# Values estimated by a neural network (not calculations)

With ML-PBEsol, we obtain for Co5Rh in Cm a states at Fermi level of 1.0 per eV per atom.
Calculations on Fe6Mo5Ir in Immm with ML-r2SCAN yield a cohesive energy with spin-orbit coupling of 5.1 eV/atom.
With ML-r2SCAN, we obtain for Mg16Co4Ge2Bi2Rh in P3m1 an absorption of a small sphere in water (400 to 700 nm) of 12 μm²/μm³.
With ML-r2SCAN, we obtain for Pr12Ni6Ge in R-3m a Debye temperature of 164 K.
With ML-r²SCAN+rVV10, we obtain for Ge10Bi10Pt9O6 in I-4 a states at the Fermi level of 0.24 per eV per atom.
Calculations on Pd3MgFe4O12 in P3m1 with ML-r²SCAN+U yield a states at Fermi level of 0.15 per eV per atom.
With ML-r²SCAN+rVV10, we obtain for C46Cs26Cl6 in P-1 a hole density of states mass of 6 m_e.
With ML-r2SCAN, we obtain for Si2As in I4/mmm a states at Fermi level of 0.20 per eV per atom.
Calculations on MnNiV4O12 in C2/m with ML-r²SCAN+U and HSE06 yield an elastic constant (C44) of 38 GPa.
With ML-HSE06 + SOC, we obtain for InAs0.75P0.25/InP on In0.75Al0.25As0.1875P0.8125(001) a predicted second layer's gap of 1.4 eV.
Calculations on Rb3In15CuPt3W2 in Cmmm with ML-r2SCAN yield a longitudinal sound speed of 3.0 km/s.
With ML-r2SCAN, we obtain for CaAuGa4 in Immm an interband ε2 (0.5 eV) of 53.
Calculations on C6H8CuO4S2 in P2_12_12 with ML-r²SCAN+rVV10 and HSE06 yield a largest longitudinal d of 1 pC/N.
Calculations on Cd2I3Cl in Pmm2 with ML-r²SCAN+rVV10 yield a predicted band gap with spin-orbit coupling of 2.1 eV.
With ML-r2SCAN, we obtain for Nd2Ni2In in Immm a resistivity times mean free path of 16 ×10⁻¹⁶ Ω m².
With ML-r2SCAN, we obtain for Ba2InNpS6 in P2_1/c a cohesive energy of 4.6 eV/atom.